At the ML-r2SCAN on a learned potential's paths level, interstitial nitrogen diffusion in cubic ScZr3N4 [No. 221] (path: the easiest) shows a migration barrier Em of 1.23 eV. At the ML-DFT-r2SCAN level, Au3Zn on amorphous Al2O3 with 2 O/nm² between them (remark: a learned potential made the glass; this method failed a lab check) shows an effective work function of the metal on the dielectric of 5.29 eV. According to ML-r2SCAN+rVV10, 2L-PdTeSe (remark: this method failed a lab check) has a reversible work of separation per unit interface area of 0.597 J m⁻². At the ML-DFT-r2SCAN level, the (201) surface of Mn2AlB2 [P4/mbm] shows a WF of 4.75 eV. At the ML-DFT-r2SCAN level, Zn7AgAs14Cl15 [I4/mmm] shows an ε∞ of 4.80. According to ML-DFT-HSE06, glassy silicon-antimony-selenium-sulfur (7 at.% Si, 41 at.% Sb, 43 at.% Se and 9 at.% S) (remark: a learned potential made the glass) has a predicted gap without tail states of 1.87 eV. According to ML-DFT-r2SCAN, glassy Ga-Mg-Zn-P-O (cation ratio Ga:Mg:Zn:P = 44:21:21:14) (remark: a learned potential made the glass) has a static dielectric constant ε0 of 9.9. At the ML-r2SCAN with HSE06's shift level, glassy W-doped HfO2 (21 cation % W) (remark: a learned potential made the glass; this method failed a lab check) shows a predicted E_Tauc of 4.16 eV. At the ML-r2SCAN+rVV10 level, glassy Zn-Ti-Ga-O (cation ratio Zn:Ti:Ga = 48:33:19) (remark: a learned potential made the glass) shows a formation energy per atom of -2.35 eV per atom. At the ML-r2SCAN+rVV10 with HSE06 band edges level, Ta(110) on LaAlO3(11−20) (rhombohedral perovskite structure) shows an n-type SBH of 1.14 eV. At the ML-r2SCAN with hybrid band edges level, a-Tb2Hf2O7 deposited on SiGe (remark: a learned potential made the glass; this method failed a lab check; 4f levels left out) shows a conduction-band offset ΔEc (insulator minus the semiconductor) of 2.11 eV. At the ML-r2SCAN+rVV10 level, rhombohedral TiSi2Sn2 [No. 166] shows a formation energy per atom of -0.09 eV per atom. At the ML-DFT-r2SCAN level, tetragonal HfMoN [No. 129] shows an intrinsic resistivity at 300 K of 16.8 micro-ohm cm. At the ML-DFT-r2SCAN level, trigonal Mn9AgTe2O21 [No. 162] shows a predicted bandgap of 0.35 eV. At the ML model of a dielectric-dependent hybrid + spin-orbit coupling level, the β-Al1.25In0.25Ga0.5O3/β-Al0.25Ga1.75O3 heterojunction on β-Al0.5In0.25Ga1.25O3(−201) (remark: this method failed a lab check) shows a valence band offset Ev(first layer) − Ev(second layer) of -0.12 eV. At the ML-DFT-r2SCAN level, orthorhombic ZrCr3FeGe3 [No. 31] shows a predicted bandgap of 0.00 eV.